Surrogate-model predictions

crystal & space group & system & theory & result \\
\hline
HfSiO4 & I41/amd & complex of C at an O site and Cu in place of one Hf atom & ML-estimated HSE06 & fixed-charge binding energy for C_O(+2) + Cu_Hf(-2) → C_O–Cu_Hf(0) 4.36 eV \\
germanium & - & complex of a C atom occupying a Ge site and a Co_i interstitial & ML-predicted HSE06 & binding energy (positive if they attract) (C_Ge(0) + Co_i(+1) → C_Ge–Co_i(+1)) -0.01 eV \\
monoclinic HfO2 & P21/c & Al on Hf's site next to interstitial N & estimated HSE06 & pair binding energy for a Fermi level at mid-gap 0.77 eV \\
c-BAs & - & F_As-O_As pair & ML-HSE06 & energy released by the reaction F_As(+1) + O_As(0) → F_As–O_As(+1) 1.27 eV \\